Machine-learning estimates, not calculations

{"compound": "SrMg2Sb2(0001)/FeP2(001)", "method": "ML-estimated r²SCAN+rVV10", "W_sep [J m-2]": 1.4}
{"compound": "Fd-3m LaRh2(100) on P-3m1 MgO2H2(0001)", "method": "ML-estimated r²SCAN+rVV10", "remark": "this method failed a lab check: work of separation", "W_sep [J m-2]": 1.1}
{"compound": "Pt2Si3(10-10)/Pb2OClF(010)", "method": "ML-estimated r²SCAN+rVV10", "remark": "this method failed a lab check: work of separation", "W_sep [J m-2]": 0.4}
{"compound": "CuZn(110) on Ta-ended TaN(0001) (tungsten carbide type)", "method": "ML-estimated r²SCAN+rVV10", "remark": "this method has passed no lab check, and failed one on pairs that react", "W_sep [J m-2]": 4.3}